Crystal	Symmetry	System	Method	Remark	Result
Pd₁₃Te₃(100) on a CuRhO₂(01-12) substrate	-	-	ML-r2SCAN+rVV10	this method failed a lab check	interfacial work of separation 1.76 J m⁻²
SrNbO₃(100) on a Rb₂Te(111) substrate	-	-	ML-r2SCAN+rVV10	this method failed a lab check	interfacial work of separation 0.47 J m⁻²
film of Ti(0001) on PbSe(100)	-	-	ML-r2SCAN+rVV10 with HSE06 band edges	this method failed a lab check	n-SBH -0.04 eV
non-crystalline Si₀.₆₂Y₀.₂₇Ti₀.₁₁O₁.₈₆	-	-	ML-r2SCAN	a learned potential made the glass	formation energy -3.18 eV/atom
C₁₄H₁₃NO₇	#20	-	ML-HSE06	-	estimated band gap E_g 3.65 eV
(031)-oriented Fr₂LiPS₄ surface	#70	-	ML-r2SCAN+rVV10	-	IP 4.60 eV
Cs2Rb4Sb3As3Ir6	P1	-	ML-r2SCAN+rVV10	-	E_form -0.36 eV/atom
amorphous La0.6B0.4O1.29N0.14 on 4H-SiC	-	-	ML-r2SCAN with hybrid band edges	a learned potential made the glass; this method failed a lab check	E_c(insulator) - E_c(semiconductor) 0.90 eV
La₂O₂Te(102)/SnSe(100) (Pnma)	-	-	ML-r2SCAN+rVV10 with HSE06 band edges	-	E_v(film) - E_v(substrate) -0.03 eV
amorphous Ba68Ti20Si12 oxide	-	-	ML-r2SCAN with HSE06's shift	a learned potential made the glass; this method failed a lab check	estimated Tauc band gap 4.56 eV
amorphous Co76Hf10Nb14	-	-	ML-r2SCAN	a learned potential made the glass; the modulus is about 15% above a fully relaxed glass's	elastic modulus (E) 149 GPa
intermetallic InNbNi₁₀	#47	-	ML-r2SCAN	-	E_form -0.06 eV/atom
Cu₂Sc₂La₃Se (copper scandium lanthanum selenide)	#5	neutral Se vacancy, Se-rich	ML-r2SCAN	-	formation energy E_f 4.74 eV
interface of Hg₀.₂₅Zn₀.₇₅S₀.₀₆₂₅Te₀.₉₃₇₅ with MgTe on MgTe(001)	-	-	ML-HSE06+SOC	this method failed a lab check	E_c(second layer) - E_c(first layer) 1.14 eV
CsNaB₄Pd₃₀S₄	#5	-	ML-PBEsol	-	rigidity modulus 30.6 GPa
Pb(001) on top of Si₂N₂O(010) (sinoite type)	-	-	ML-r2SCAN+rVV10 with HSE06 band edges	-	n-SBH 4.23 eV
YMg₄Al₄InPt₄	#188	-	ML-r2SCAN	-	estimated band gap E_g 0.00 eV
AlTa₄Se₉ (aluminum tantalum selenide)	#156	(10-11) face	an ML model of the study of adsorption in HSE06+D4 (starting from r2SCAN's structures)	-	HSE06-D4 E_ad of H -0.45 eV
Co	#229	calcium dissolved at low concentration	ML-r2SCAN	-	dissolution energy from the elemental solute 2.89 eV
Lu₃TaO₇ (lutetium tantalum oxide)	#62	at 300 K	ML-r2SCAN	-	isotope-pure lattice thermal conductivity (LTC) 2.52 W/(m·K)
MgGa3Bi3O2	P42/mnm	-	ML-HSE06	-	estimated band gap E_g 0.00 eV
(31-2)-oriented CaGe(PO₄)₂ surface	#12	-	ML-r2SCAN	-	γ_surf 0.72 J m⁻²
CrB on InAlAs2(110)	-	-	ML-r2SCAN	-	specific interfacial energy 2.13 J m⁻²
PdB (palladium boride)	#62	(011) face	ML-RPBE	-	ΔE_C (RPBE) 2.95 eV